Estimates from a network trained on simulations for real and hypothetical materials (not first-principles results)

When Te-As-Si-Sb-Se glass (20 at.% As, 8 at.% Si, 7 at.% Sb and 5 at.% Se, balance Te) is calculated with an ML model of a learned potential, the mass density ρ$_{m}$ is 5.23 g cm⁻³.
When the K$_{0.5}$Na$_{0.5}$Ta$_{0.75}$Nb$_{0.25}$O$_{3}$/KTa$_{x}$Sb$_{1-x}$O$_{3}$ (x = 0.75) heterojunction, coherently strained to (001)-oriented Ba$_{0.5}$Sr$_{0.5}$TiO$_{3}$ is calculated with an ML model of a dielectric-dependent hybrid + SOC (remark: this method failed a lab check), the conduction-band offset (second layer minus the first layer) is 0.30 eV.
When the beryllium oxide(11$\bar{2}$0) surface (R3m) is calculated with ML-r²SCAN+rVV10, the ionization potential (IP) is 7.58 eV.
When the CsKCu$_{4}$P$_{2}$Se$_{8}$(10$\bar{1}$1) surface (R3) is calculated with ML-RPBE, the adsorption energy of atomic hydrogen at the GGA-RPBE level is 0.35 eV.
When V$_{O}$ in CaZn$_{2}$O$_{3}$ (Imm2) (at the allowed chemical potentials that minimize its formation energy) is calculated with ML-r²SCAN with HSE06 band edges (remark: further charges may be stable), the formation energy with the Fermi level at midgap is 0.33 eV.
When Bi$_{2}$FeTe$_{4}$ (R$\bar{3}$m) is calculated with ML-r²SCAN+rVV10 (remark: without LO-TO splitting), the ω$_{max}$(Γ) is 163 cm-1.
When aluminum tantalum silicon oxide glass (Al$_{0.64}$Ta$_{0.31}$Si$_{0.05}$O$_{1.835}$) is calculated with ML-r²SCAN+rVV10 (remark: a learned potential made the glass), the per-atom formation energy is -3.13 eV/atom.
When Si$_{26.2}$Zr$_{9.2}$O$_{52.3}$N$_{12.3}$ glass is calculated with ML-r²SCAN with HSE06's shift (remark: a learned potential made the glass; this method failed a lab check), the predicted Tauc gap is 4.46 eV.
When Sn at infinite dilution in platinum is calculated with ML-r2SCAN, the solution enthalpy referenced to the pure solute element is -1.45 eV.
We ran ML-r²SCAN+rVV10 on CuZn (110) bonded to fluorite-type NiSi$_{2}$ (111) (remark: this method failed a lab check) and found that its reversible work per unit area to separate the interface into two free surfaces is 2.32 J m-2.
When the amorphous SiO$_{2}$/HfO$_{2}$ interface modified by an oxide layer of 75 at.% Na and 25 at.% Pr on a cation basis is calculated with ML-r2SCAN (remark: a learned potential made the glass; this method failed a lab check; the HfO2 is largely crystalline), the V$_{t}$ shift is -1.386 V.
We ran ML-r2SCAN on In$_{3}$Fe$_{2}$Hg$_{9}$Au$_{8}$ (Pm$\bar{3}$m) and found that its K$_{0}$ is 80 GPa.
We ran ML-HSE06 on MgPtMoO$_{6}$ (P6$_{3}$22) (remark: without LO-TO splitting) and found that its ω$_{max}$(Γ) is 814 cm-1.
We ran ML-HSE06 on BaUZrO$_{6}$ (P$\bar{3}$1c) and found that its predicted energy band gap is 4.14 eV.
When Cs$_{4}$MnCl$_{6}$ (R$\bar{3}$c) is calculated with ML-r²SCAN+U+rVV10 and HSE06, the static dielectric constant ε$_{0}$ is 6.05.
When Te-S-As-Si-Ga glass (25 at.% S, 17 at.% As, 14 at.% Si and 11 at.% Ga, balance Te) is calculated with ML-r²SCAN+D3 (remark: a learned potential made the glass), the ΔE$_{form}$ is -0.24 eV/atom.